Surrogate-model predictions

Formula; Functional; Remark; Ideal work of separation [J/m²]
hexagonal WS2 (0001) on trigonal Hf2N2S (01-11); ML-predicted r2SCAN+rVV10; -; 0.4
cubic LuMg (110) on cubic YH2 (111); ML-predicted r2SCAN+rVV10; -; 1.6
Al (111) bonded to V2O5 (001); ML-predicted r2SCAN+rVV10; this method failed a lab check: a work of adhesion's change between two substrates; 2.5
tetragonal FePd (001) on hexagonal WN (10-10); ML-predicted r2SCAN+rVV10; -; 3.5
Ir (111) bonded to YOF (0001); ML-predicted r2SCAN+rVV10; this method failed a lab check: a work of adhesion's change between two substrates; 0.5
face-centered cubic Ag (111) on trigonal Er2O2Se (01-11); ML-predicted r2SCAN+rVV10; this method failed a lab check: work of separation; 0.8
B2 ErMg (100) on trigonal Tm2O2S (0001); ML-predicted r2SCAN+rVV10; this method failed a lab check: work of separation; 2.4
Rh (001) bonded to NaTaO3 (120); ML-predicted r2SCAN+rVV10; this method failed a lab check: a work of adhesion's change between two substrates; 1.3
hexagonal Be (10-10) on L10 MnPt (110); ML-predicted r2SCAN+rVV10; -; 3.9
hexagonal Tm (0001) on rhombohedral RbSmS2 (0001); ML-predicted r2SCAN+rVV10; this method failed a lab check: work of separation; 0.3
P63/mmc PdTe(10-10) on Pnnm InS(101); ML-predicted r2SCAN+rVV10; this method failed a lab check: work of separation; 0.4
cubic Li2S (110) on B1 NaI (110); ML-predicted r2SCAN+rVV10; -; 0.3
Pt3Sn (111) bonded to quartz-type GeO2 (0001); ML-predicted r2SCAN+rVV10; this method failed a lab check: a work of adhesion's change between two substrates; 0.5
Al (111) bonded to Nb2O5 (111); ML-predicted r2SCAN+rVV10; this method failed a lab check: a work of adhesion's change between two substrates; 1.1
I4/mmm Th2N2Te(101) on I41/amd LuVO4(100); ML-predicted r2SCAN+rVV10; -; 0.9
half-Heusler NbFeSb (110) on tetragonal HfO2 (100); ML-predicted r2SCAN+rVV10; -; 1.6